Estimated by a model fitted to DFT

{"formula": "zinc-blende GaSb", "sg": "F-43m", "case": "P on Ga's site next to W on Ga's site", "xc": "ML-predicted HSE", "remark": "shallow levels aren't counted", "(0/-) charge transition level below the CBM [eV]": 0.03}
{"formula": "beta-silicon carbide", "case": "S_C–B_C", "xc": "ML-HSE", "binding energy of the complex (energy cost of separating the pair) for neutral pair from neutral constituents [eV]": 2.51}
{"formula": "zinc-blende GaP", "sg": "F-43m", "case": "As on Ga's site next to interstitial Cl", "xc": "ML-estimated HSE", "binding energy of the complex (energy cost of separating the pair) for (As_Ga–Cl_i) (q = 0) from As_Ga (q = +1) + Cl_i (q = -1) [eV]": 0.92}
{"formula": "monoclinic HfO2", "sg": "P21/c", "case": "Se on O's site next to interstitial N", "xc": "ML-estimated HSE", "remark": "shallow levels aren't counted", "(8+/6+) charge transition level above the VBM [eV]": 0.39}
{"formula": "AlN (aluminum nitride)", "case": "W_Al–Sc_Al", "xc": "ML-HSE", "remark": "shallow levels aren't counted", "(+/0) charge transition level above the VBM [eV]": 3.83}
{"formula": "ZnTe (zinc telluride)", "case": "diffusion of the Si_Te-V_Te complex, net charge 0", "xc": "surrogate HSE", "migration barrier [eV]": 1.73}
{"formula": "2H-tungsten disulfide", "case": "S_W–Al_W", "xc": "estimated HSE", "binding energy of the complex (energy cost of separating the pair) for (Al_W–S_W) (q = -3) from Al_W (q = -3) + S_W (q = 0) [eV]": 0.32}
{"formula": "MgO (magnesium oxide)", "case": "Ni_i–C_i", "xc": "surrogate HSE", "binding energy of the complex (energy cost of separating the pair) for neutral pair from neutral constituents [eV]": 1.23}
{"formula": "trigonal GeO2 (germanium dioxide)", "sg": "P3121, trigonal", "case": "migration of the Co interstitial, α-quartz, triply positive", "xc": "estimated r²SCAN", "migration barrier [eV]": 0.47}
{"formula": "hexagonal lanthanum oxide", "case": "Na_i–F_O", "xc": "ML-HSE", "remark": "shallow levels aren't counted", "(0/2-) charge transition level above the VBM [eV]": 5.16}
{"formula": "beta-Ga2O3", "sg": "C2/m", "case": "Cl on O's site next to interstitial C", "xc": "estimated HSE", "binding energy of the complex (energy cost of separating the pair) for EF at the CBM [eV]": -0.08}
{"formula": "cubic yttrium oxide", "case": "La_Y–C_O", "xc": "surrogate HSE", "binding energy of the complex (energy cost of separating the pair) for EF at midgap [eV]": 0.34}
{"formula": "monoclinic HfZrO4 (HZO)", "sg": "Pc, monoclinic", "case": "Zn_Zr–Al_Hf, alloy with ordered site occupancy", "xc": "ML-estimated HSE", "remark": "shallow levels aren't counted", "(+/0) charge transition level above the VBM [eV]": 0.61}
{"formula": "AlAs (aluminum arsenide)", "case": "F_i–N_As", "xc": "estimated HSE", "binding energy of the complex (energy cost of separating the pair) for (N_As–F_i) (q = +1) from N_As (q = 0) + F_i (q = +1) [eV]": 0.56}
{"formula": "GaN (gallium nitride)", "case": "N_i–Ga_i", "xc": "estimated HSE", "binding energy of the complex (energy cost of separating the pair) for (Ga_i–N_i) (q = +3) from Ga_i (q = +2) + N_i (q = +1) [eV]": 1.03}
{"formula": "GaAs (gallium arsenide)", "case": "Na_Ga–C_As", "xc": "ML-estimated HSE", "remark": "shallow levels aren't counted", "acceptor ionization energy (0/-) [eV]": 0.11}
{"formula": "rutile tin dioxide", "case": "Si_O–Sb_Sn", "xc": "ML-HSE", "remark": "shallow levels aren't counted", "(5+/3+) charge transition level above the VBM [eV]": 1.24}
{"formula": "cubic boron arsenide", "sg": "F-43m, cubic", "case": "Ti_B–Te_As", "xc": "ML-HSE", "binding energy of the complex (energy cost of separating the pair) for (Te_As–Ti_B) (q = +2) from Te_As (q = +1) + Ti_B (q = +1) [eV]": -0.48}
{"formula": "cubic C (carbon)", "sg": "Fd-3m, cubic", "case": "diffusion of the O_C-V_C complex, diamond-cubic, doubly positive", "xc": "ML-r²SCAN", "migration barrier [eV]": 6.73}
{"formula": "ZrO2", "sg": "P42/nmc", "case": "C migration by the interstitial mechanism, tetragonal, charge +4", "xc": "ML-predicted r²SCAN", "migration barrier [eV]": 1.55}
{"formula": "anatase TiO2", "sg": "I41/amd", "case": "Ca on Ti's site next to Y on Ti's site", "xc": "estimated HSE", "binding energy of the complex (energy cost of separating the pair) for (Ca_Ti–Y_Ti) (q = -3) from Ca_Ti (q = -2) + Y_Ti (q = -1) [eV]": -0.23}
{"formula": "cubic SiGe", "sg": "F-43m, cubic", "case": "migration of the Ru interstitial, ordered zinc-blende, singly positive", "xc": "ML-r²SCAN", "migration barrier [eV]": 0.9}
{"formula": "2H-MoS2", "sg": "P63/mmc", "case": "Nb on Mo's site next to Ti on Mo's site", "xc": "surrogate HSE", "remark": "shallow levels aren't counted", "(2-/3-) charge transition level above the VBM [eV]": 1.14}
{"formula": "ZnO (zinc oxide)", "case": "N_O–Hf_Zn", "xc": "ML-predicted HSE", "binding energy of the complex (energy cost of separating the pair) for (Hf_Zn–N_O) (q = +2) from Hf_Zn (q = +2) + N_O (q = 0) [eV]": 0.15}